Estimates, from a fitted model

Each compound, then its ML-estimated fundamental band gap [eV]
Ti5Nd2Ba2Cs2O16 | 3.31
Sr1.95Ba0.05EuCl7 | 3.54
Ca1.5Ba0.5SiOF6 | 8.98
monoclinic Fe2Cs3N3O9F6 (C2/c) | 2.78
monoclinic Cu1.97Tl0.03HgGeSe2S2 (C2) | 1.14
H6C2Se0.4S0.6TeCl2 | 2.51
CsSmZnS3 (cesium samarium zinc sulfide) | 3.23
Ge0.98Sn0.02Se2 | 2.32
Cs3Sb2Br8.1I0.9 | 2.38
Ca2TaN3 | 2.73
orthorhombic GaBa3Te4Cl (Pnma) | 1.98
Te3.96As0.04O9 | 3.11
Dy2FeO4 (dysprosium iron oxide) | 2.17
Eu3CrSi2Ag3S10 | 1.93
TiCuO3 (titanium copper oxide) | 2.52
Ge0.88Cr0.12Se | 0.86